Machine-learning estimates, not calculations

α-Pt2Si(100) on an orthorhombic AgCu2PS4(010) substrate by estimated r2SCAN+rVV10 (remark: this method failed a lab check: work of separation) => work of separation 1.2 J/m²